Co2CuFr (Cmcm, orthorhombic)
functional: ML-r²SCANh
predicted direct gap Eg^dir: 1.23 eV

GeS6Sc2Zn (P2_1/c, monoclinic)
functional: ML-HSE06
predicted direct gap Eg^dir: 2.33 eV

Cl6Hg3Se2Zr (P2_1/c, monoclinic)
functional: ML-HSE06
predicted direct gap Eg^dir: 3.87 eV

CaO4Rb2Sn (P2/c, monoclinic)
functional: ML-HSE06
predicted direct gap Eg^dir: 4.29 eV

CaCl8Li2Sn (I-4, tetragonal)
functional: ML-HSE06
predicted direct gap Eg^dir: 3.68 eV

O6RhSr3Yb (R-3c, rhombohedral)
functional: ML-HSE06
predicted direct gap Eg^dir: 3.31 eV

AuCd2Na3O6 (C2/m, monoclinic)
functional: ML-HSE06
predicted direct gap Eg^dir: 3.09 eV

AcHgAsSe (Pmmn)
functional: ML-r²SCAN+rVV10
predicted direct gap Eg^dir: 0.55 eV

GeLi2MgO8Ti2 (P2_12_12_1, orthorhombic)
functional: ML-HSE06
predicted direct gap Eg^dir: 4.95 eV

CaCl5Cs2Li (Cmc2_1, orthorhombic)
functional: ML-r²SCAN+rVV10
predicted direct gap Eg^dir: 5.64 eV

Ag3Au21Ca2Cs8Se14 (P4nc, tetragonal)
functional: ML-r²SCAN+rVV10
predicted direct gap Eg^dir: 1.30 eV

AgCaNbSe4 (Cmcm, orthorhombic)
functional: ML-r²SCAN
predicted direct gap Eg^dir: 1.56 eV

CaLu2O4 (Cmcm, orthorhombic)
functional: ML-r²SCAN
predicted direct gap Eg^dir: 3.56 eV

Al2GaKS5 (Fmm2, orthorhombic)
functional: ML-HSE06
predicted direct gap Eg^dir: 4.22 eV

BiGeTaO6 (P-31c)
functional: ML-r²SCAN
predicted direct gap Eg^dir: 2.66 eV

C10H10AgI5N2 (Ibam, orthorhombic)
functional: ML-HSE06
predicted direct gap Eg^dir: 2.02 eV

F6GaRb3 (Fm-3m, cubic)
functional: ML-HSE06
predicted direct gap Eg^dir: 8.18 eV

LiGa4Mo(CS)20(C2HNF2)3(CN)F2 (P1, triclinic)
functional: ML-HSE06
predicted direct gap Eg^dir: 1.23 eV

RbS4Sb2 (P-1, triclinic)
functional: ML-r²SCAN+rVV10
predicted direct gap Eg^dir: 1.80 eV

KRb3Li2Ge3Br12 (Imma)
functional: ML-HSE06
predicted direct gap Eg^dir: 2.23 eV

GeMnO5Sr (C2/c, monoclinic)
functional: ML-HSE06
predicted direct gap Eg^dir: 2.92 eV

Ba2LaO6Pa (C2/m, monoclinic)
functional: ML-HSE06
predicted direct gap Eg^dir: 5.29 eV

defect antifluorite CoLi6O4
functional: ML-HSE06
predicted direct gap Eg^dir: 4.40 eV

ordered Hf0.75Ti0.25O2 (I-42m, tetragonal)
functional: ML-r²SCAN+rVV10
predicted direct gap Eg^dir: 4.06 eV

RbNaSc2F8 (P2/m)
functional: ML-HSE06
predicted direct gap Eg^dir: 8.29 eV

N10S2SiSr19 (P6_3/mmc, hexagonal)
functional: ML-r²SCAN
predicted direct gap Eg^dir: 0.52 eV

BaCdSiSe4 (Ama2)
functional: ML-r²SCAN+rVV10
predicted direct gap Eg^dir: 2.64 eV

AgF8H2Mo (Fddd, orthorhombic)
functional: ML-HSE06
predicted direct gap Eg^dir: 2.31 eV

Fr2RbScPtCl8F2 (I4/mmm)
functional: ML-HSE06
predicted direct gap Eg^dir: 3.31 eV

Br5Ga3Te2 (Imm2, orthorhombic)
functional: ML-r²SCAN+U+rVV10
predicted direct gap Eg^dir: 2.05 eV

MgHg(CrO4)2 (C2/m)
functional: ML-HSE06
predicted direct gap Eg^dir: 3.45 eV

As2Ca8Se5 (Cmc2_1, orthorhombic)
functional: ML-r²SCANh
predicted direct gap Eg^dir: 2.09 eV